Task: estimate the ML-r2SCAN result for the (112) surface of Sc2GaAs in P1.
Answer: workfunction 3.94 eV